Predictions of a model fitted to DFT for materials that may not exist (not first-principles results).

- LuSi on β-Ga2O3(010): ML-r2SCAN with HSE06 band edges (remark: this method failed a lab check) Φ_Bn 0.02 eV
- BiNbO₃(O₂) (space group P2₁/c, monoclinic): ML-r2SCAN+rVV10 predicted band-gap energy 1.36 eV